All values below are estimates from a machine-learned model of what the named method would give, not calculations or measurements. Some random noise has been added.

In surrogate HSE06, the association energy (energy released on pairing) for neutral defects associated with Cr on Ga's site next to Sc on Ga's site in β-Ga2O3 (C2/m) is 0.5 eV.
Property: binding energy (positive if they attract) (between neutral defects); system: As on Zn's site next to interstitial H in wurtzite ZnO (P63mc); surrogate HSE06 value: 2.15 eV.
With exchange and correlation described by surrogate HSE06, the complex binding energy for neutral defects (isolated defects minus complex) for Hf on Ga's site next to interstitial Cl in β-Ga2O3 (C2/m) is about 3.2 eV.
When the W_i–Pt_i complex in rutile GeO2 is treated with surrogate HSE06, the complex binding energy (neutral defects, positive if bound) is 1.8 eV.
[surrogate HSE06] The binding energy of the complex (positive if bound) for neutral pair from neutral constituents for the palladium–hafnium complex (Pd(i)–Hf(Ga)) in GaN (gallium nitride) is about 1.5 eV.
As for the complex formed by Br substituting for Te and the Fe interstitial in zinc-blende CdTe (F-43m, No. 216), the pairing energy for neutral pair from neutral constituents (positive if bound) with surrogate HSE06 comes out at 0.4 eV.
Using surrogate HSE06, we find that the binding energy (positive if they attract) (between neutral defects) for Si on Ga's site next to interstitial Ti in CuAu-I ordered InGaAs2 (P-4m2, an ordered alloy) is about 0.4 eV.
The short answer is that the surrogate HSE06 pair binding energy (> 0 is attractive) for neutral pair from neutral constituents for the complex formed by sulfur incorporated on the oxygen sublattice and interstitial tungsten (S_O–W_i) in cubic yttrium(III) oxide (Ia-3) is -0.1 eV.
Based on surrogate HSE06, the binding energy (positive if they attract) (between neutral defects) for the Sb–Pd complex (Sb<sub>N</sub>–Pd<sub>i</sub>) in β-trisilicon tetranitride is estimated at 1.1 eV.
Surrogate HSE06 predicts the E_bind for neutral pair from neutral constituents (positive means attraction) for Al on Sn's site next to H on O's site in alpha-SnO (P4/nmm) to be about 0.6 eV.
Checked the surrogate HSE06 association energy for neutral defects (energy released on pairing) for a Ni interstitial defect paired with a H dopant on an As site in zinc-blende AlAs (F-43m, cubic) and got about 2.58 eV.
